the (010) orthorhombic Na2Co(SeO4)2 surface [Pmn21] (from the bulk band edges) was studied in ML-r2SCAN+rVV10, where its ionization potential equals 6.97 eV.

Within ML-r2SCAN+rVV10, the (110) tetragonal Ga2PSb surface [I-42d] (from the bulk band edges) is found to have an ionization potential of 4.88 eV.

Within ML-r2SCAN+U, the (100) surface of SrMn2AgF11 [Pmm2] (from the bulk band edges) is found to have an ionization potential of 8.14 eV.

The (01-15) surface of K3In2GaO6 [R-3m] (from the bulk band edges) was studied in ML-DFT-r2SCAN, where its ionization potential equals 4.41 eV.